Machine-learning estimates, not calculations

With ML-estimated HSE06, we obtain for the first-neighbour pair formed by a single C atom replacing Ga and the Li_i defect in hexagonal GaN a charge-neutral pair binding energy of 0.95 eV. Calculations on a vacancy on the Hf sublattice as a nearest neighbour of substitutional Ag on the Hf site in polar orthorhombic HfO2 in Pca21 with ML-predicted HSE06 yield a binding energy (positive if they attract) (Ag_Hf(-3) + v_Hf(-4) → Ag_Hf–v_Hf(-7)) of -1.23 eV. Calculations on a complex of a zinc atom occupying a germanium site and interstitial oxygen in germanium with surrogate HSE06 yield a binding energy (positive if they attract) (Zn_Ge(-2) + O_i(0) + 2 h⁺ → Zn_Ge–O_i(0)) of 0.21 eV. Calculations on interstitial Cu adjacent to B substituting for Si in α-quartz SiO2 in P3221 with ML-HSE06 yield a binding energy (attraction positive) for B_Si(-1) + Cu_i(+1) → B_Si–Cu_i(0) of 1.67 eV. Calculations on Sn substituting for Al paired with a Ti atom occupying an Al site in 2H-AlN with ML-estimated HSE06 yield an energy released by the reaction Sn_Al(+1) + Ti_Al(+1) → Sn_Al–Ti_Al(+2) of -0.53 eV. Calculations on a complex of Sn occupying one Zn site and S at a site normally held by O at nearest-neighbour separation in wurtzite ZnO with ML-estimated HSE06 yield a pair binding energy for a Fermi level at the valence band's top of -0.19 eV. With ML-predicted HSE06, we obtain for the I_O-Co_i pair in bixbyite In2O3 a charge-conserving binding energy for I_O(+3) + Co_i(+3) → I_O–Co_i(+6) of -2.12 eV. With ML-estimated HSE06, we obtain for a Ni interstitial beside a Nb atom occupying an Al site in α-Al2O3 a E_B (neutral) of 1 eV. With surrogate HSE06, we obtain for a nearest-neighbor pair of Ta on the Hf site and Cd substituting for Hf in Hf0.5Zr0.5O2 in hafnia's polar orthorhombic form, with Hf and Zr in alternate (001) planes a reaction energy gain for Cd_Hf(0) + Ta_Hf(+1) → Cd_Hf–Ta_Hf(+1) of 0.25 eV. With ML-estimated HSE06, we obtain for the V_C-Co_i pair in cubic diamond (C) a binding energy in the neutral charge state of 7.16 eV. Calculations on Hf on Si's site next to N on O's site in orthorhombic Si2N2O with ML-HSE06 yield an energy released by the reaction Hf_Si(0) + N_O(0) → Hf_Si–N_O(0) of -0.1 eV. Calculations on a complex of a single Mg atom replacing In and the Cu-on-In substitution at nearest-neighbour separation in zinc-blende InP in F-43m with surrogate HSE06 yield an energy lowering upon pairing, Cu_In(0) + Mg_In(-1) → Cu_In–Mg_In(-1) of 0.11 eV. With ML-HSE06, we obtain for the first-neighbour pair formed by P at a site normally held by Ga and a single F atom replacing O in β-Ga2O3 a pair binding energy for a Fermi level at the host's own trapped hole's level of -0.9 eV. Calculations on the first-neighbour pair formed by Be at an interstitial site and a single Ge atom replacing Ga in InGaZnO4 in P2/m (an ordered alloy) with ML-HSE06 yield a charge-conserving binding energy for Ge_Ga(+1) + Be_i(+2) + 2 e⁻ → Ge_Ga–Be_i(+1) of -0.61 eV. Calculations on the nearest-neighbour configuration of an extra Cl atom between lattice sites and In at a site normally held by Si in diamond cubic Si with ML-predicted HSE06 yield an energy lowering upon pairing, In_Si(-1) + Cl_i(+1) → In_Si–Cl_i(0) of 0.73 eV. With ML-predicted HSE06, we obtain for F at a Si site next to Sc in place of one Ge atom in zinc-blende SiGe in F-43m (an ordered alloy) a pair binding energy at total charge -1 of 1.57 eV. With estimated HSE06, we obtain for the Li_Sn-Te_O pair in rutile SnO2 in P42/mnm an energy gain upon Li_Sn(-2) + Te_O(0) → Li_Sn–Te_O(-2) of 2.35 eV. Calculations on an interstitial Ni atom in the first coordination shell of a single Ga atom replacing Zr in monoclinic ZrO2 in P21/c with ML-HSE06 yield a binding energy, neutral complex from neutral partners of 3.4 eV. With estimated HSE06, we obtain for a complex of Ag substituting for Zr and interstitial Fe in zircon, ZrSiO4 a binding energy for E_F pinned at mid-gap of 2.55 eV. With ML-estimated HSE06, we obtain for Cl on Si's site next to interstitial Li in 3C-SiC in F-43m a pair binding energy (Cl_Si(-1) + Li_i(+1) → Cl_Si–Li_i(0)) of 1.55 eV. Calculations on substitutional Cl on the N sublattice next to a Zn atom occupying a B site in hexagonal BN with ML-predicted HSE06 yield an association energy for Cl_N(0) + Zn_B(-1) → Cl_N–Zn_B(-1) of 1.42 eV. Calculations on one Ta atom in place of a host Ga atom adjacent to a vacancy on the P sublattice in zinc-blende GaP in F-43m with estimated HSE06 yield an association energy for Ta_Ga(+1) + v_P(0) → Ta_Ga–v_P(+1) of 1.62 eV. With surrogate HSE06, we obtain for the B_Al-Ti_La complex in rhombohedral LaAlO3 in R-3c a binding energy for B_Al(+1) + Ti_La(+1) → B_Al–Ti_La(+2) of 0.27 eV. With ML-predicted HSE06, we obtain for the nearest-neighbour configuration of the I_As substitutional defect and Sc on the B sublattice in cubic BAs in F-43m a binding energy associated with I_As(0) + Sc_B(0) → I_As–Sc_B(0) of 0.41 eV. With estimated HSE06, we obtain for Sc at a Mo site paired with a S vacancy in 2H-MoS2 in P63/mmc a pair binding energy for a Fermi level at the conduction band's bottom of -0.22 eV. Calculations on the C_O-Sr_La pair in hexagonal La2O3 with ML-HSE06 yield a complex binding energy for total charge -3 of -0.49 eV. Calculations on Cu on the Ge sublattice as a nearest neighbour of the N interstitial in rutile GeO2 in P42/mnm with ML-HSE06 yield a complex binding energy for total charge -1 of 2.49 eV. With surrogate HSE06, we obtain for substitutional N on the O site as a nearest neighbour of S substituting for O in wurtzite BeO in P63mc a charge-conserving binding energy for N_O(+1) + S_O(+1) → N_O–S_O(+2) of 1.46 eV. With ML-estimated HSE06, we obtain for Ti on the W site beside Mg on the W site in 2H-WS2 a pair binding energy at total charge -1 of 0.74 eV. With estimated HSE06, we obtain for the B_Sc-Mn_Sc pair in cubic Sc2O3 in Ia-3 a binding energy of the neutral pair of 0.47 eV. Calculations on a phosphorus atom occupying a titanium site next to silicon replacing a titanium atom in anatase TiO2 with ML-HSE06 yield a pair binding energy at total charge +2 of 0.38 eV. Calculations on Mg substituting for Si paired with a single F atom replacing O at nearest-neighbour distance in hafnon, HfSiO4 with estimated HSE06 yield a binding energy (positive if they attract) (F_O(+1) + Mg_Si(-1) → F_O–Mg_Si(0)) of 1.55 eV.